Learned estimates of DFT results:

We ran ML-HSE06 hybrid DFT on the (110) surface of ZnCu3Au2F17 in Cmmm (from the bulk band edges) and found that its ionization potential is 10.34 eV.